## CrGeTe3 in R-3, (0001) surface
ML-r²SCAN+rVV10 results
IP: 5.30 eV